FeTl₃O₈ [No. 12], (112) slab, from the bulk band edges
functional: ML-r²SCAN+U
VBM depth below vacuum: 6.6 eV

KPO2F2 [Pnma]
functional: ML-r2SCAN
valence-band hole effective mass: 12 m_0

NbWInAl2Si [C2]
functional: ML-HSEsol
remark: without LO-TO splitting
top zone-centre optical mode: 435 cm^-1

Ca₃ScSb₃ [No. 148], (31̄2̄4) slab
functional: ML-r²SCAN+rVV10
VBM depth below vacuum: 4.0 eV